The (0 1 0) surface plane of Si1 Zr3 (#63) was studied in ML-r2SCAN, where its surface energy γ equals 1.7 J m-2.